Neural-network predictions for real and hypothetical materials (not first-principles results)

Task: estimate the ML-r2SCAN+rVV10 shifted to the HSE06 gap result for C$_{24}$H$_{32}$N$_{8}$O$_{6}$S$_{2}$ (space group P-1, #2).
Answer: photon energy at which the direct absorption coefficient reaches 10 μm⁻¹ 4.09 eV

Q: What does ML-r2SCAN shifted to the HSE06 gap give for Zn$_{3}$SeO$_{6}$ (space group R3, #146)?
A: The photon energy at which the direct absorption coefficient reaches 10 μm⁻¹ is 4.50 eV.

Q: What does ML-r2SCAN shifted to the HSE06 gap give for Dy2O2Se (space group Cm)?
A: The photon energy at which the direct absorption coefficient reaches 10 μm⁻¹ is 4.45 eV.

Task: estimate the ML-r2SCAN+rVV10 shifted to the HSE06 gap result for C20H12O5W (space group P-1).
Answer: photon energy at which the direct absorption coefficient reaches 10 μm⁻¹ 3.15 eV

Task: estimate the ML-r2SCAN shifted to the HSE06 gap result for Sr3GeO (space group Pnna).
Answer: photon energy at which the direct absorption coefficient reaches 10 μm⁻¹ 1.51 eV

Q: What does ML-r2SCAN shifted to the HSE06 gap give for CaAgF$_{3}$ (space group Cmmm, #65)?
A: The photon energy at which the direct absorption coefficient reaches 10 μm⁻¹ is 6.50 eV.

Task: estimate the ML-r2SCAN+U shifted to the HSE06 gap result for Na$_{2}$La$_{4}$Fe$_{3}$Ni$_{2}$Ge$_{2}$O$_{18}$ (space group P1, #1).
Answer: photon energy at which the direct absorption coefficient reaches 10 μm⁻¹ 2.31 eV

Task: estimate the ML-r2SCAN+rVV10 shifted to the HSE06 gap result for Ce4PuS10 (space group I4/m).
Answer: photon energy at which the direct absorption coefficient reaches 10 μm⁻¹ 1.87 eV

Q: What does ML-r2SCAN+rVV10 shifted to the HSE06 gap give for SrGeS$_{2}$ (space group Pmn2$_{1}$, #31)?
A: The photon energy at which the direct absorption coefficient reaches 10 μm⁻¹ is 2.24 eV.

Q: What does ML-r2SCAN+U shifted to the HSE06 gap give for monoclinic CuPtV2O8 (space group C2/m)?
A: The photon energy at which the direct absorption coefficient reaches 10 μm⁻¹ is 3.45 eV.

Q: What does ML-r2SCAN shifted to the HSE06 gap give for Na$_{4}$CdOF$_{4}$ (space group P4$_{2}$/m, #84)?
A: The photon energy at which the direct absorption coefficient reaches 10 μm⁻¹ is 5.15 eV.

Task: estimate the ML-r2SCAN+U shifted to the HSE06 gap result for BaMn$_{2}$VO$_{6}$ (space group C2/c, #15).
Answer: photon energy at which the direct absorption coefficient reaches 10 μm⁻¹ 2.64 eV

Task: estimate the ML-r2SCAN+U shifted to the HSE06 gap result for Ti$_{6}$MnGa$_{6}$SnO$_{25}$ (space group P3m1, #156).
Answer: photon energy at which the direct absorption coefficient reaches 10 μm⁻¹ 4.25 eV

Q: What does ML-r2SCAN shifted to the HSE06 gap give for Rb3PuF7 (space group Cm)?
A: The photon energy at which the direct absorption coefficient reaches 10 μm⁻¹ is 7.43 eV.

Q: What does ML-r2SCAN shifted to the HSE06 gap + SOC give for La$_{2}$Ga$_{4}$O$_{9}$ (space group Pbam, #55)?
A: The photon energy at which the direct absorption coefficient reaches 10 μm⁻¹ is 5.59 eV.

Q: What does ML-r2SCAN+rVV10 shifted to the HSE06 gap give for K$_{5}$TlCl$_{6}$ (space group C2/m, #12)?
A: The photon energy at which the direct absorption coefficient reaches 10 μm⁻¹ is 5.70 eV.

Task: estimate the ML-r2SCAN shifted to the HSE06 gap result for zinc metaphosphate (ZnP$_{2}$O$_{6}$) (space group C2/c, #15).
Answer: photon energy at which the direct absorption coefficient reaches 10 μm⁻¹ 8.44 eV

Q: What does ML-r2SCAN+U+rVV10 shifted to the HSE06 gap give for CoGa$_{2}$Br$_{6}$I$_{2}$ (space group C2/m, #12)?
A: The photon energy at which the direct absorption coefficient reaches 10 μm⁻¹ is 4.00 eV.

Q: What does ML-r2SCAN shifted to the HSE06 gap give for Ba$_{9}$SrMg$_{2}$Pb$_{6}$O$_{18}$ (space group P-3m1, #164)?
A: The photon energy at which the direct absorption coefficient reaches 10 μm⁻¹ is 3.71 eV.

Task: estimate the ML-r2SCAN+U shifted to the HSE06 gap result for PbZrVF7 (space group Pnna).
Answer: photon energy at which the direct absorption coefficient reaches 10 μm⁻¹ 5.24 eV

Q: What does ML-r2SCAN+U shifted to the HSE06 gap give for Mg12Co7FeO24 (space group Pnma)?
A: The photon energy at which the direct absorption coefficient reaches 10 μm⁻¹ is 3.92 eV.

Task: estimate the ML-r2SCAN+rVV10 shifted to the HSE06 gap result for AgTiPS$_{5}$ (space group P-1, #2).
Answer: photon energy at which the direct absorption coefficient reaches 10 μm⁻¹ 2.26 eV

Q: What does ML-r2SCAN shifted to the HSE06 gap give for K$_{3}$LiBe$_{2}$H$_{8}$ (space group P-3m1, #164)?
A: The photon energy at which the direct absorption coefficient reaches 10 μm⁻¹ is 6.40 eV.

Q: What does ML-r2SCAN+rVV10 shifted to the HSE06 gap give for Li$_{4}$Mg$_{2}$Hg$_{2}$P$_{2}$Br$_{5}$Cl (space group P2$_{1}$/c, #14)?
A: The photon energy at which the direct absorption coefficient reaches 10 μm⁻¹ is 3.93 eV.

Task: estimate the ML-r2SCAN+rVV10 shifted to the HSE06 gap result for NaTaCl4 (space group Ama2).
Answer: photon energy at which the direct absorption coefficient reaches 10 μm⁻¹ 2.00 eV

Q: What does ML-r2SCAN+rVV10 shifted to the HSE06 gap give for Rb$_{2}$LiBS$_{3}$ (space group C2, #5)?
A: The photon energy at which the direct absorption coefficient reaches 10 μm⁻¹ is 4.63 eV.

Task: estimate the ML-r2SCAN+rVV10 shifted to the HSE06 gap result for B$_{10}$H$_{16}$C$_{10}$N$_{2}$O (space group Pc, #7).
Answer: photon energy at which the direct absorption coefficient reaches 10 μm⁻¹ 3.77 eV

Task: estimate the ML-r2SCAN shifted to the HSE06 gap result for Sm$_{2}$O$_{2}$Te (space group P6$_{3}$/mmc, #194).
Answer: photon energy at which the direct absorption coefficient reaches 10 μm⁻¹ 3.42 eV

Q: What does ML-r2SCAN+U shifted to the HSE06 gap give for Eu$_{2}$Cr$_{3}$O$_{12}$ (space group R3m, #160)?
A: The photon energy at which the direct absorption coefficient reaches 10 μm⁻¹ is 3.23 eV.

Q: What does ML-r2SCAN+rVV10 shifted to the HSE06 gap give for C$_{18}$H$_{16}$YN$_{5}$O$_{4}$ (space group P-1, #2)?
A: The photon energy at which the direct absorption coefficient reaches 10 μm⁻¹ is 3.92 eV.

Q: What does ML-r2SCAN+rVV10 shifted to the HSE06 gap give for ScAs$_{3}$S$_{6}$ (space group P2$_{1}$/m, #11)?
A: The photon energy at which the direct absorption coefficient reaches 10 μm⁻¹ is 2.21 eV.

Task: estimate the ML-r2SCAN shifted to the HSE06 gap result for CaTh(AsO$_{4}$)$_{2}$ (space group I-4m2, #119).
Answer: photon energy at which the direct absorption coefficient reaches 10 μm⁻¹ 6.80 eV